Compound	Method	n-type Schottky barrier height [eV]
CaWO4(001) (scheelite structure)–RuAl(110) interface	ML-r2SCAN+rVV10 with HSE06 band edges	1.35